- TaN (10-10) (P-6m2)/Ba2TiSi2O8 (100) stack: ML-r²SCAN+rVV10 with HSE06 band edges (remark: this method failed a lab check) n-type SBH 1.49 eV
- TiTe2 (0001)/triclinic HfZrO4 (110) [baddeleyite (110)] stack, fit 2: ML-r²SCAN+rVV10 with HSE06 band edges (remark: this method failed a lab check) n-type SBH 3.64 eV
- Fd-3m PrMg2(100) on P63/mmc BN(0001): ML-r²SCAN+rVV10 with HSE06 band edges (remark: this method failed a lab check; 4f levels left out) n-type SBH 1.34 eV
- RuO2 (110)/BaMg2Sb2 (0001) stack: ML-r²SCAN+rVV10 with HSE06 band edges (remark: this method failed a lab check) n-type SBH 0.91 eV
- TiN (100)/NdSe2 (100) stack: ML-r²SCAN+rVV10 with HSE06 band edges (remark: this method failed a lab check; 4f levels left out) n-type SBH -0.33 eV
- Au (100)/Ba2ZrS4 (001) stack: ML-r²SCAN+rVV10 with HSE06 band edges (remark: this method failed a lab check) n-type SBH -0.23 eV
- Au (111)/AlInP2 (100) [zincblende (110)] stack: ML-r²SCAN+rVV10 with HSE06 band edges (remark: this method failed a lab check) n-type SBH 1.14 eV
- P63/mcm Y5Si3(0001) on Fm-3m LiI(111): ML-r²SCAN+rVV10 with HSE06 band edges (remark: this method failed a lab check) n-type SBH 1.35 eV
- Cd (0001)/triclinic HfZrO4 (001) [baddeleyite (001)] stack: ML-r²SCAN+rVV10 with HSE06 band edges (remark: this method failed a lab check) n-type SBH 1.01 eV
- P63/mmc NbSe2(0001) on Fm-3m PbPo(100): ML-r²SCAN+rVV10 with HSE06 band edges (remark: this method failed a lab check) n-type SBH 0.33 eV
- TaP (001)/monoclinic ZrO2 (110) stack: ML-r²SCAN+rVV10 with HSE06 band edges (remark: this method failed a lab check) n-type SBH 0.96 eV
- TiTc (100)/LaYO3 (100) stack: ML-r²SCAN+rVV10 with HSE06 band edges (remark: this method failed a lab check) n-type SBH 2.24 eV
- Ti2AlN (0001)/AlGaN2 (010) [wurtzite (10-10)] stack: ML-r²SCAN+rVV10 with HSE06 band edges (remark: this method failed a lab check) n-type SBH 1.68 eV
- Pd (110)/Bi2In4S9 (001) stack: ML-r²SCAN+rVV10 with HSE06 band edges (remark: this method failed a lab check) n-type SBH 0.81 eV
- Fm-3m LaH2(110) on P-3m1 MgBr2(0001): ML-r²SCAN+rVV10 with HSE06 band edges (remark: this method failed a lab check) n-type SBH -0.08 eV
- Fd-3m LaRh2(100) on Pnma MoO3(100): ML-r²SCAN+rVV10 with HSE06 band edges (remark: this method failed a lab check) n-type SBH 0.19 eV